# Values estimated by a neural network for materials that may not exist

La4Si2C (C2/m) was studied in ML-r2SCAN, where its minimum plasma frequency equals 1.38 eV.
Within ML-r2SCAN, MnPd6Ca (P4/mmm) is found to have an imaginary part of the interband dielectric function at 1.5 eV of 20.9.